Neural-network predictions for known or invented materials

Mg1 Se2 (space group Pa-3, cubic), substitutional iodine impurity at the selenium site (I_Se) by ML-HSE06 (remark: further charges may be stable) => (+1/0) CTL above the VBM 0.97 eV
Ta(110) coating on In2O3(01−12) (corundum structure) by ML-r2SCAN+rVV10 with HSE06 band edges => Φ_Bn -0.66 eV